Machine-learning estimates, not calculations

Calculations on an IrO₂(100)/Ti₄O₅(001) junction with ML-predicted r²SCAN+rVV10 yield a work of separation of 4.4 J/m².

With ML-predicted r²SCAN+rVV10, we obtain for a BaTe₂(112)/CdCl₂(0001) junction a work of separation of 0.2 J/m².

With ML-predicted r²SCAN+rVV10, we obtain for a ZrTe(101̄1)/hexagonal CdSe(112̄0) junction (remark: this method failed a lab check: work of separation) a work of separation of 1.4 J/m².

With ML-predicted r²SCAN+rVV10, we obtain for a Ta₅Ge₃(110)/PdHg(101) junction a work of separation of 3 J/m².

With ML-predicted r²SCAN+rVV10, we obtain for a FeAl₃Si₂(001)/AlSb(110) junction (remark: this method failed a lab check: work of separation) a work of separation of 1.5 J/m².

With ML-predicted r²SCAN+rVV10, we obtain for a Cu₂CdSiTe₄(110)/KDyS₂(101̄4) junction a work of separation of 0.5 J/m².

With ML-predicted r²SCAN+rVV10, we obtain for Fm-3m PrN(100) on Pnna GeAsSe(001) a work of separation of 0.5 J/m².

With ML-predicted r²SCAN+rVV10, we obtain for a Nb₃Sn(100)/Cs₂SnCl₆(100) junction (remark: this method failed a lab check: work of separation) a work of separation of 0.5 J/m².

With ML-predicted r²SCAN+rVV10, we obtain for a TaAs₂(201̄)/HoMg(100) junction a work of separation of 3.1 J/m².

With ML-predicted r²SCAN+rVV10, we obtain for Fd-3m Co3O4(110) on Pm-3m PbTiO3(110) a work of separation of 2.5 J/m².

With ML-predicted r²SCAN+rVV10, we obtain for a WB₂(0001)/Ta₃B₂(111) junction a work of separation of 5.7 J/m².

Calculations on a Rh(110)/GeSe(001) junction with ML-predicted r²SCAN+rVV10 (remark: this method failed a lab check: work of separation) yield a work of separation of 2.6 J/m².

With ML-predicted r²SCAN+rVV10, we obtain for a HfW₂(111)/W₂C(010) junction a work of separation of 5.8 J/m².

Calculations on a MoSi₂(001)/As(0001) junction with ML-predicted r²SCAN+rVV10 yield a work of separation of 1 J/m².

With ML-predicted r²SCAN+rVV10, we obtain for a Pt₂Si₃(0001)/CrO₂(101) junction a work of separation of 2.4 J/m².

With ML-predicted r²SCAN+rVV10, we obtain for Cmcm Sr3Sn2O7(100) on P-43m Cu3TaTe4(100) a work of separation of 0.8 J/m².

With ML-predicted r²SCAN+rVV10, we obtain for an YGe₃(010)/CoGa₃(100) junction a work of separation of 2.3 J/m².

Calculations on Fd-3m Ti2C(100) on Pm-3m TiRe(100) with ML-predicted r²SCAN+rVV10 yield a work of separation of 6.6 J/m².

With ML-predicted r²SCAN+rVV10, we obtain for a Sr(101̄1)/NiO(100) junction (remark: this method failed a lab check: work of separation) a work of separation of 0.7 J/m².

Calculations on a B₆As(011̄2)/cubic HfO₂(111) junction with ML-predicted r²SCAN+rVV10 yield a work of separation of 1.9 J/m².

With ML-predicted r²SCAN+rVV10, we obtain for K(110) on InTaO4(−111) (wolframite structure) (remark: this method failed a lab check: a work of adhesion's change between two substrates) a work of separation of 1 J/m².

With ML-predicted r²SCAN+rVV10, we obtain for an AlB2-type YSi₂(101̄0)/Zr₅Te₄(110) junction a work of separation of 1.2 J/m².

With ML-predicted r²SCAN+rVV10, we obtain for a TiAl(001)/CsO(010) junction (remark: this method failed a lab check: work of separation) a work of separation of 2.5 J/m².

With ML-predicted r²SCAN+rVV10, we obtain for a ScPd₃(110)/Cu₂GeSe₃(010) junction (remark: this method failed a lab check: work of separation) a work of separation of 2.3 J/m².